# Approximate values from a learned model for materials that may not exist

In2SrCd2Se6(1 1 0) slab in No. 12 by ML-r²SCAN+rVV10 → surface energy 0.5 J/m2
amorphous SiO2-La2O3-MgO (25 mol% La2O3 and 21.2 mol% MgO, balance SiO2) by ML-r²SCAN+rVV10 (remark: a learned potential made the glass) → formation energy -3.4 eV/atom
monolayer WSi2N4 on Cu(110) by ML-r²SCAN+rVV10 with HSE06 band edges (remark: this method failed a lab check) → electron barrier 0.5 eV
Zn2Sn2AsP3 in C2, O on As's site by ML-HSE06 (remark: further charges may be stable) → transition level above valence band (0/-1) 0.9 eV
IrGaO3 in No. 194 by ML-HSE06 → predicted band gap 2.7 eV
ordered ZnTe0.25Se0.75 in No. 5 by ML-r2SCAN → electron effective mass 0.13 m_e
TeSb in No. 12 by ML-r²SCAN+D4 → shear modulus 12 GPa
AgInS2 in I-42d, Ag and In on each other's sites, charge: 0 by ML-r2SCAN → energy to exchange two nearby atoms 1.2 eV